Rough figures, taken from calculations and perturbed at random

Formula & Space group & Case & Functional & Remark & Result \\
\hline
monoclinic zirconium oxide & P2$_1$/c & Ba$_\text{Zr}$ defect & approximate DFT-HSE06 & the host may rearrange around Ba_Zr(0) & charge-state transition level (0/2−) referenced to the VBM 1.74 eV \\
magnesium monoxide & Fm$\bar{3}$m & Li$_\text{Mg}$–Va$_\text{Mg}$ pair & approximate DFT-HSE06 & - & charge-state transition level (2−/3−) referenced to the VBM 1.77 eV \\
hafnium(IV) silicate & I4$_1$/amd & Va$_\text{O}$–H$_\text{i}$ pair & approximate DFT-HSE06 & the atom fills the vacancy & charge-state transition level (3+/+) referenced to the VBM 2.76 eV \\
beta-Si3N4 & P63/m & C on N's site next to Hf on Si's site & approximate DFT-HSE06 & - & charge-state transition level (0/−) referenced to the VBM 2.89 eV \\
monoclinic gallia & - & Be$_\text{Ga}$–Va$_\text{Ga}$ pair & approximate DFT-HSE06 & Be_Ga–v_Ga(-4) may not be converged; Be_Ga–v_Ga can rearrange into a lower defect & charge-state transition level (3−/4−) referenced to the VBM 2.8 eV \\
4H-carborundum & P6$_3$mc & N$_\text{C}$–S$_\text{C}$ pair & approximate DFT-HSE06 & at or just beyond a band edge in HSE06 & charge-state transition level (0/−) referenced to the VBM 2.98 eV \\
theta-Al2O3 & C2/m & Ga on Al's site next to a vacancy of Al & approximate DFT-HSE06 & - & charge-state transition level (+/0) referenced to the VBM 0.13 eV \\
h-BN & P63/mmc & Al on B's site next to Mg on B's site & approximate DFT-HSE06 & Al_B–Mg_B(+1) has rearranged away from the named sites; Al_B–Mg_B(0) has rearranged away from the named sites & charge-state transition level (+/0) referenced to the VBM 0.63 eV \\
cubic diamond (carbon) & - & Al$_\text{C}$–As$_\text{C}$ pair & approximate DFT-HSE06 & - & charge-state transition level (2+/+) referenced to the VBM 0.37 eV \\
alpha-quartz silicon(IV) oxide & - & P$_\text{Si}$–Va$_\text{Si}$ pair & approximate DFT-HSE06 & P_Si–v_Si(+1) may not be converged & charge-state transition level (+/0) referenced to the VBM 2.02 eV \\
rhombohedral lanthanum aluminum oxide & R$\bar{3}$c & Mg$_\text{Al}$–Va$_\text{La}$ pair & approximate DFT-HSE06 & the host may rearrange around Mg_Al–v_La(+1); a lower state of Mg_Al–v_La(+1) may be missing; the host may rearrange around Mg_Al–v_La(0) & charge-state transition level (+/0) referenced to the VBM 0.65 eV \\
monoclinic HfO2 & P21/c & Sn on Hf's site next to interstitial N & approximate DFT-HSE06 & Sn_Hf–N_i(+5) may not be converged & charge-state transition level (5+/3+) referenced to the VBM -0.03 eV \\
bixbyite In2O3 & Ia-3 & Ga on In's site next to N on O's site & approximate DFT-HSE06 & - & charge-state transition level (2+/+) referenced to the VBM 1.56 eV \\
cubic gallium monoarsenide & - & As$_\text{Ga}$–Te$_\text{As}$ pair & approximate DFT-HSE06 & - & charge-state transition level (+/0) referenced to the VBM 1.45 eV \\
zinc-blende indium monophosphide & F$\bar{4}$3m & P$_\text{In}$–Va$_\text{In}$ pair & approximate DFT-HSE06 & P_In–v_In can rearrange into a lower defect & charge-state transition level (0/−) referenced to the VBM 1.02 eV \\
hexagonal La2O3 & P-3m1 & Ge on La's site next to Ge on La's site & approximate DFT-HSE06 & - & charge-state transition level (0/2−) referenced to the VBM 3.5 eV \\
zinc-blende gallium monophosphide & F$\bar{4}$3m & N$_\text{P}$–Te$_\text{P}$ pair & approximate DFT-HSE06 & the host may rearrange around N_P–Te_P(-1) & charge-state transition level (+/−) referenced to the VBM 2.35 eV \\